Estimated by a model fitted to DFT

{"compound": "baddeleyite (ZrO₂)", "system": "Se_O–N_O center", "method": "ML-estimated DFT-HSE06", "Eb (neutral defects, positive if bound) [eV]": 0.56}
{"compound": "β-Ga₂O₃", "space_group": "C2/m, #12", "system": "vanadium interstitial adjacent to a vacancy on the oxygen sublattice", "method": "ML-predicted DFT-HSE06", "Eb ((V_O–vanadiumᵢ)• from V_O× + vanadiumᵢ•, positive if bound) [eV]": 0.54}
{"compound": "diamond cubic Si", "space_group": "Fd-3m", "system": "B on Si's site next to interstitial Li", "method": "estimated DFT-HSE06", "Eb (Fermi level in the middle of the gap, positive if bound) [eV]": 0.34}
{"compound": "diamond (C)", "system": "Beᵢ–Be_C center", "method": "ML-estimated DFT-HSE06", "Eb (neutral defects, positive if bound) [eV]": 5.89}
{"compound": "monoclinic InGaZnO₄", "space_group": "P2/m, #10", "system": "Fe_Ga–Cd_In center, ordered alloy phase", "method": "surrogate DFT-HSE06", "Eb ((Cd_In–Fe_Ga)′ from Cd_In′ + Fe_Ga×, positive if bound) [eV]": 0.03}
{"compound": "4H-SiC", "space_group": "P6₃mc, #186", "system": "Mnᵢ–Pt_Si center", "method": "ML-estimated DFT-HSE06", "Eb ((Pt_Si–Mnᵢ)× from Pt_Si′ + Mnᵢ•, positive if bound) [eV]": 2.21}
{"compound": "α-SnO", "space_group": "P4/nmm, #129", "system": "Mnᵢ–V_O center", "method": "ML-DFT-HSE06", "Eb (Fermi level at the valence band maximum, positive if bound) [eV]": 0.45}
{"compound": "baddeleyite-type HfO₂", "system": "Fᵢ–Fe_Hf center", "method": "ML-predicted DFT-HSE06", "Eb ((Fe_Hf–Fᵢ)′′ from Fe_Hf′ + Fᵢ′, positive if bound) [eV]": -0.05}
{"compound": "hexagonal BN", "system": "Oᵢ–Al_B center", "method": "surrogate DFT-HSE06", "Eb ((Al_B–Oᵢ)× from Al_B× + Oᵢ×, positive if bound) [eV]": 0.91}
{"compound": "GaN", "system": "Y_Ga–P_N center", "method": "ML-DFT-HSE06", "Eb (neutral defects, positive if bound) [eV]": -0.44}
{"compound": "GaAs", "system": "Crᵢ–Se_As center", "method": "surrogate DFT-HSE06", "Eb ((Se_As–Crᵢ)• from Se_As• + Crᵢ×, positive if bound) [eV]": 0.19}
{"compound": "zinc-blende InP", "space_group": "F-43m", "system": "La on In's site next to Mo on In's site", "method": "ML-DFT-HSE06", "Eb ((La_In–Mo_In)••• from La_In× + Mo_In•••, positive if bound) [eV]": 0.03}
{"compound": "rutile TiO₂", "system": "Mo_Ti–Al_Ti center", "method": "estimated DFT-HSE06", "Eb ((Al_Ti–Mo_Ti)••• from Al_Ti• + Mo_Ti••, positive if bound) [eV]": 0.05}
{"compound": "AlN", "system": "Naᵢ–Ca_Al center", "method": "ML-predicted DFT-HSE06", "Eb ((Ca_Al–Naᵢ)•• from Ca_Al• + Naᵢ•, positive if bound) [eV]": 0.01}
{"compound": "A-La₂O₃", "system": "Fᵢ–C_O center", "method": "ML-predicted DFT-HSE06", "Eb ((C_O–Fᵢ)••• from C_O•••• + Fᵢ′, positive if bound) [eV]": 1.69}
{"compound": "monoclinic ordered Hf₀.₅Zr₀.₅O₂", "space_group": "Pc, #7", "system": "Mnᵢ–Se_O center, ordered alloy phase", "method": "ML-DFT-HSE06", "Eb ((Se_O–Mnᵢ)••••••• from Se_O•• + Mnᵢ•••••, positive if bound) [eV]": -1.04}
{"compound": "ceria (CeO2)", "space_group": "Fm-3m", "system": "Ta on Ce's site next to interstitial Ce", "method": "estimated DFT-HSE06", "Eb (neutral defects, positive if bound) [eV]": 1.19}
{"compound": "wurtzite BeO", "space_group": "P6₃mc, #186", "system": "Clᵢ–W_Be center", "method": "ML-predicted DFT-HSE06", "Eb ((W_Be–Clᵢ)• from W_Be• + Clᵢ×, positive if bound) [eV]": 2.2}
{"compound": "Ge", "system": "Nᵢ–Coᵢ center", "method": "ML-estimated DFT-HSE06", "Eb ((Coᵢ–Nᵢ)• from Coᵢ• + Nᵢ×, positive if bound) [eV]": 0.68}
{"compound": "rutile GeO₂", "system": "Niᵢ–Zr_Ge center", "method": "estimated DFT-HSE06", "Eb ((Zr_Ge–Niᵢ)•• from Zr_Ge× + Niᵢ••, positive if bound) [eV]": 0.16}
{"compound": "α-Al2O3", "space_group": "R-3c", "system": "Y on Al's site next to interstitial N", "method": "ML-estimated DFT-HSE06", "Eb ((Y_Al–Nᵢ)••• from Y_Al• + Nᵢ••, positive if bound) [eV]": 0.3}
{"compound": "CuAu-I ordered In₀.₅Ga₀.₅As", "system": "Clᵢ–S_As center, ordered alloy phase", "method": "estimated DFT-HSE06", "Eb (neutral defects, positive if bound) [eV]": 0.94}
{"compound": "β-Si3N4", "space_group": "P63/m", "system": "Hf on Si's site next to interstitial Be", "method": "estimated DFT-HSE06", "Eb ((Hf_Si–Beᵢ)′ from Hf_Si′ + Beᵢ×, positive if bound) [eV]": 1.07}
{"compound": "2H-WS₂", "space_group": "P6₃/mmc, #194", "system": "N_S–B_W center", "method": "ML-DFT-HSE06", "Eb ((B_W–N_S)′′ from B_W′ + N_S′, positive if bound) [eV]": -0.57}
{"compound": "bixbyite In₂O₃", "system": "Cuᵢ–Ca_In center", "method": "ML-predicted DFT-HSE06", "Eb (Fermi level at the host's own trapped hole's level, positive if bound) [eV]": 0.85}
{"compound": "ZnO", "system": "Nᵢ–V_O center", "method": "ML-DFT-HSE06", "Eb (neutral defects, positive if bound) [eV]": 1.68}
{"compound": "zinc-blende GaSb", "space_group": "F-43m", "system": "Cd on Ga's site next to interstitial F", "method": "ML-predicted DFT-HSE06", "Eb ((Cd_Ga–Fᵢ)× from Cd_Ga′ + Fᵢ•, positive if bound) [eV]": 0.25}
{"compound": "zinc-blende Si₀.₅Ge₀.₅", "system": "Mg_Ge–Cu_Ge center, ordered alloy phase", "method": "estimated DFT-HSE06", "Eb ((Cu_Ge–Mg_Ge)′′′ from Cu_Ge′ + Mg_Ge′′, positive if bound) [eV]": -0.13}
{"compound": "cubic BAs", "system": "Mo_B–Ge_B center", "method": "surrogate DFT-HSE06", "Eb (Fermi level at the conduction band minimum, positive if bound) [eV]": 0.16}
{"compound": "2H-MoS₂", "system": "Niᵢ–Mg_Mo center", "method": "ML-predicted DFT-HSE06", "Eb ((Mg_Mo–Niᵢ)× from Mg_Mo′ + Niᵢ•, positive if bound) [eV]": 1.17}
{"compound": "alpha-quartz SiO2", "space_group": "P3221", "system": "Zn on Si's site next to interstitial F", "method": "ML-predicted DFT-HSE06", "Eb ((Zn_Si–Fᵢ)′′′ from Zn_Si′′ + Fᵢ′, positive if bound) [eV]": -1.37}
{"compound": "orthorhombic Si₂N₂O", "space_group": "Cmc2₁, #36", "system": "Re_Si–Ga_N center", "method": "surrogate DFT-HSE06", "Eb ((Ga_N–Re_Si)• from Ga_N× + Re_Si•, positive if bound) [eV]": 1.82}